Within ML-r2SCAN meta-GGA, La8Pa4Sn3C6S3 [P-6m2] is found to have an E_form of -1.0 eV per atom.